# Surrogate-model predictions for materials that may not exist

Compound, Symmetry, System, Functional, Remark, Result
HgNa2GeTe3Se, Cm, Mg-on-Na substitution, "an ML model of the study of a defect (r2SCAN+rVV10, against HSE06's band edges)", further charges may be stable, "formation energy of the defect with the Fermi level at mid-gap, under growth conditions that favour it 0.62 eV"
Ni4Sn5S, R-3m, -, ML-GGA-PBEsol, -, bulk resistivity at room temperature 15.9 μΩ cm
Na2BaK2Ge3O7, P-1, -, ML-HSE, -, predicted band gap 3.99 eV
LaCoNiIr3, P-6m2, "Ir and La on each other's sites, charge: 0", ML-r²SCAN, -, site-exchange energy for two neighboring atoms 4.69 eV
TaTlS3, Pnma, Gd-on-Tl substitution, ML-r2SCAN with HSE06 band edges, further charges may be stable; 4f levels left out, (+1/0) charge transition level above the VBM 1.10 eV
CuLiSi2B2Se8, I-4, -, ML-HSE, -, predicted band gap 2.95 eV
HgCu2SiSe2S2, Fmm2, "Eu-on-Hg substitution, growth conditions most conducive to defect formation", ML-r2SCAN with HSE06 band edges, further charges may be stable, formation energy with the Fermi level at midgap 0.78 eV
"SiO2(10-11) (P3221) covered by MoTe2(0001) (P63/mmc), lattice match 2", -, -, ML-r2SCAN+rVV10 with HSE06 band edges, -, valence band lineup (MoTe2 measured from SiO2) 4.32 eV